A machine-learned model estimated all of the following values to approximate the stated functional; they are not calculations or measurements. Some random noise has been added.

Density functional theory with ML-HSE06 puts the interstitial detachment energy (cost of moving the added interstitial far from the cluster, all species neutral) for an extra Mo atom between lattice sites trapped by a dopant-vacancy complex of composition In3V in diamond cubic Si (Fd-3m) at 1.7 eV.
Entry for the W_i defect held at a complex of one vacancy and one Ga on adjoining lattice sites in diamond cubic silicon (Fd-3m): ML-HSE06 trap binding energy (last interstitial only, all species neutral, positive if trapped) = 2.8 eV.
Next is Ni at an interstitial site at an interface site in the Gd3Si5/SiGe(110) stack (remark: an idealized interface), where ML-r2SCAN puts the energy of segregation (dopant at the optimal interface site minus dopant in the semiconductor) at -2.76 eV.
ML-HSE06 puts the pair binding energy for neutral defects (energy cost of separating the pair) for the complex formed by O-site Cl and Al-site Y in rhombohedral AlLaO3 (R-3c) at 0.12 eV.
The binding energy Eb (neutral pair from neutral constituents, isolated defects minus complex) for the (Cd_Zn–Mo_Zn) defect complex in zinc-blende ZnSe (#216), according to ML-HSE06, is about 0.76 eV.
For an extra Zn atom between lattice sites placed at the a-TaYO4-on-silicon(001) interface (remark: an idealized interface; a learned potential made the glass), the segregation energy (final minus initial energy as the dopant leaves the semiconductor interior for the best interface site) at the ML-r2SCAN level of theory is -1.1 eV.
Density functional theory with ML-r2SCAN puts the relaxed work of separation for gold(001)/tantalum carbide (001) (rock salt structure) with 1.4e15 atoms/cm² of C between film and substrate (remark: not checked against measurements) at about 0.82 J m-2.
Turning to the rhenium(0001)/palladium monosilicide (011) (MnP structure) interface with 8.9 atoms/nm² of O (remark: this method has passed no lab check, and failed one on pairs that react), the ML-r²SCAN+rVV10 relaxed work of separation amounts to 1.5 J m-2.
